Estimates, from a fitted model

Columns: ML-estimated highest zone-center phonon frequency [wavenumbers]; ML-estimated thermal conductivity [W/(m K)]; ML-estimated compression modulus [GPa]
potassium tetrasulfide: 516 1.3 16.0
KRbCa₂O₃: 497 2.0 56
BrGeN: 896 6.7 29.8
K₂PtI₄: 194 0.72 11.0
VH0.06O0.94: 582 10 194
Ba₂Na₆ZnS₇O₁₅: 952 1.3 42.2
W₂Hg₂H₂O₉: 1873 1.3 59
GaAg₃As₂: 219 2.4 75
FeMn1.2Co0.035Zn0.665O4: 666 5.2 177
Zn₁₀As₁₀N₁₂O₁₇: 1041 4.5 67
DySbO₄: 771 5.6 162
P6̄c2 VKSi₃O₉: 1161 2.8 78
ZrAsO₂: 667 6.6 110
TaSb: 212 10 138
Cs₂Zr₀.₉₉₂Mo₀.₀₀₈Cl₆: 328 0.72 11.7
Ca4Nb2O9: 777 3.4 128
KCa₂O₆Cl: 998 1.6 54
Pca21 CsH5Se3: 2812 1.3 8.7
P4mm TiAlBiPbO₆: 816 1.8 93
SbPdPt: 196 11 158
AsC₃In₅: 648 5.2 82
Sc₃Se₄: 268 12 66
Cs₂RuF₆: 606 1.0 19.4